Surrogate-model predictions

rock salt titanium(III) nitride, vacancy-assisted diffusion of substitutional Sn on N sites | estimated r²SCAN | migration barrier: 4.04 eV
C [Fd-3m], Cr migration by the vacancy mechanism, diamond-cubic, on C's site, paired with a vacancy of C, charge -1 | ML-r²SCAN | migration barrier: 7.36 eV
YOF [R-3m], Au migration by the interstitial mechanism, rhombohedral, charge -1 | estimated HSE06 | migration barrier: 1.3 eV
Sc2O3 [Ia-3], B migration by the interstitial mechanism, bixbyite, charge +1 | ML-estimated HSE06 | migration barrier: 1.91 eV
α-quartz germanium oxide, migration of the N interstitial, -3 charge state | ML-r²SCAN | migration barrier: 1.57 eV
zircon-type ZrSiO4, vacancy-assisted diffusion of substitutional N on O sites, +3 charge state | ML-predicted r²SCAN | migration barrier: 2.05 eV
fluorite-type nickel disilicide, vacancy-assisted diffusion of substitutional Ag on Si sites | ML-predicted r²SCAN | migration barrier: 1.9 eV
rock salt magnesium monoxide, vacancy-assisted diffusion of substitutional C on Mg sites, -2 charge state | ML-r²SCAN | migration barrier: 2.36 eV
bixbyite yttrium(III) oxide, migration of the Ni interstitial, +1 charge state | surrogate r²SCAN | migration barrier: 0.84 eV
wurtzite beryllium monoxide, migration of the Ta interstitial, +2 charge state | ML-estimated r²SCAN | migration barrier: 1.98 eV
rhombohedral lanthanum aluminum oxide, migration of the vanadium interstitial, +2 charge state | surrogate r²SCAN | migration barrier: 1.95 eV
fluorite-type calcium difluoride, migration of the Mo interstitial, neutral | ML-HSE06 | migration barrier: 1.3 eV
zinc blende cadmium(II) telluride, migration of the Mo interstitial, +1 charge state | estimated r²SCAN | migration barrier: 0.72 eV
cuprite dicopper oxide, migration of the Si interstitial, +4 charge state | ML-estimated r²SCAN | migration barrier: 1.08 eV
rock salt tantalum(IV) carbide, vacancy-assisted diffusion of substitutional K on C sites | estimated r²SCAN | migration barrier: 5.18 eV
4H-carborundum, migration of the Co interstitial, +3 charge state | ML-estimated HSE06 | migration barrier: 3.42 eV
zinc blende ZnTe, vacancy-assisted diffusion of substitutional W on Zn sites, -1 charge state | surrogate r²SCAN | migration barrier: 1.74 eV
tetragonal zirconium oxide, migration of the Al interstitial, +1 charge state | surrogate r²SCAN | migration barrier: 1.74 eV
diamond-cubic germanium, migration of the Hf interstitial, +1 charge state | ML-predicted r²SCAN | migration barrier: 2 eV
bulk 2H-tungsten(IV) selenide, migration of the Ge interstitial, +2 charge state | estimated HSE06 | migration barrier: 1.42 eV
wurtzite zinc monoxide, vacancy-assisted diffusion of substitutional Fe on Zn sites, neutral | ML-predicted HSE06 | migration barrier: 1.24 eV
zinc blende aluminium arsenide, migration of the Be interstitial, +2 charge state | estimated r²SCAN | migration barrier: 0.44 eV
InGaZnO4 [P2/m], B migration by the interstitial mechanism, ordered crystalline, charge +1 | ML-r²SCAN | migration barrier: 1.33 eV
tetragonal strontium titanium oxide, migration of the Zn interstitial, +3 charge state | surrogate HSE06 | migration barrier: 1.59 eV
ordered zinc blende Si0.5Ge0.5, migration of the Sn interstitial, +1 charge state | ML-estimated r²SCAN | migration barrier: 1.31 eV
Al2O3 [C2/m], Sb migration by the interstitial mechanism, θ-phase, charge +3 | ML-predicted HSE06 | migration barrier: 1.45 eV
zinc blende boron monoarsenide, migration of the Re interstitial, +1 charge state | ML-estimated HSE06 | migration barrier: 2.47 eV
monoclinic hafnium dioxide, migration of the Mn interstitial, neutral | estimated r²SCAN | migration barrier: 2.65 eV
zircon-type hafnium(IV) silicate, migration of the Ge interstitial, +2 charge state | estimated r²SCAN | migration barrier: 0.78 eV
rhombohedral lithium metatantalate, migration of the Na interstitial, +1 charge state | surrogate r²SCAN | migration barrier: 1.75 eV
bulk 2H-molybdenum(IV) sulfide, migration of the O interstitial, neutral | ML-predicted HSE06 | migration barrier: 1.47 eV
orthorhombic disilicon dinitride oxide, migration of the B interstitial, +1 charge state | surrogate r²SCAN | migration barrier: 0.96 eV